Formula & Space group & Method & ν \\
\hline
Mn(IN3)2 & No. 4 & ML-DFT-r2SCAN & 0.251 \\
ScNi2Bi4 & Cmcm & ML-r2SCAN+rVV10 & 0.319 \\
NiTe(NbO4)2 & No. 75 & ML-r2SCAN+U & 0.257 \\
CaGa2Se4 & No. 82 & ML-DFT-r2SCAN & 0.349 \\
Ti15AlAg2O34 & No. 15 & ML-DFT-r2SCAN & 0.326 \\
Sr2Bi2S5 & No. 12 & ML-r2SCAN+rVV10 & 0.300 \\
MgNbZnIn2Ag8 & No. 160 & ML-DFT-r2SCAN & 0.372 \\
SrTaNiSn3Pt3 & No. 139 & ML-DFT-r2SCAN & 0.345 \\
Ca3Ga4IrPdPt3 & No. 156 & ML-DFT-r2SCAN & 0.330 \\
KAsC2 & No. 123 & ML-DFT-r2SCAN & 0.271 \\
Sr2OS & No. 156 & ML-DFT-r2SCAN & 0.286 \\
AuCoSn & No. 216 & ML-DFT-r2SCAN & 0.372 \\
Ba2Y3Zn10Sn4Pt3 & Fmm2 & ML-DFT-r2SCAN & 0.296 \\
Ho10CrSn2As3S16 & No. 123 & ML-DFT-r2SCAN & 0.267 \\
Y3NiPdCaAl3 & No. 174 & ML-DFT-r2SCAN & 0.313 \\
Ni5AsS2 & I4/mmm & ML-r2SCAN+rVV10 & 0.263 \\